A fitted model's guesses for real and hypothetical materials:

[ML-r2SCAN with spin–orbit coupling] RbBe2AlF8 (I4/mmm): spin-splitting coefficient αCB = 0.0000 eV Å
[ML-r2SCAN with spin–orbit coupling] triclinic C₁₅H₁₄Zr₄O₆ (P-1, #2): spin-splitting coefficient αCB = 0.0000 eV Å
[ML-r2SCAN with spin–orbit coupling] cubic antiperovskite Na₃OI: spin-splitting coefficient αCB = 0.0000 eV Å
[ML-r2SCAN with spin–orbit coupling] monoclinic sodium cobalt aluminum oxide (Na₂CoAlO₄) (C2/m, #12): spin-splitting coefficient αCB = 0.0000 eV Å
[ML-r2SCAN with spin–orbit coupling] orthorhombic rubidium potassium scandium arsenide (Rb₂KScAs₂) (Ibam, #72): spin-splitting coefficient αCB = 0.0000 eV Å
[ML-r2SCAN with spin–orbit coupling] orthorhombic ZrY₂GeSe₆ (Pnnm, #58): spin-splitting coefficient αCB = 0.0000 eV Å
[ML-r2SCAN with spin–orbit coupling] monoclinic RbKTeSe₂O₂ (C2/m, #12): spin-splitting coefficient αCB = 0.0000 eV Å
[ML-r2SCAN with spin–orbit coupling] monoclinic ordered Mg₀.₂₅Zn₀.₇₅F₂ (Cm, #8): spin-splitting coefficient αCB = 0.0528 eV Å
[ML-r2SCAN with spin–orbit coupling] monoclinic Ca₄As₂IBr (P2/m, #10): spin-splitting coefficient αCB = 0.0000 eV Å
[ML-r2SCAN with spin–orbit coupling] rhombohedral SnK₂TeO₆ (R-3, #148): spin-splitting coefficient αCB = 0.0000 eV Å
[ML-r2SCAN with spin–orbit coupling] K3CaPb4Au3Se8S3 (P-1): spin-splitting coefficient αCB = 0.0000 eV Å
[ML-r2SCAN with spin–orbit coupling] monoclinic CsRhH₂P₂O₈ (P2₁/c, #14): spin-splitting coefficient αCB = 0.0000 eV Å